Machine-learning estimates, not calculations

4H-SiC (P63mc, No. 186), Cl_C–S_C complex by ML-estimated hybrid DFT (HSE06) → pairing energy for Fermi level at the conduction band minimum (positive means attraction) 0.51 eV
polar orthorhombic HfO2 (Pca21, No. 29), W_Hf–W_Hf complex by ML-estimated hybrid DFT (HSE06) → pairing energy for neutral pair from neutral constituents (positive means attraction) 0.23 eV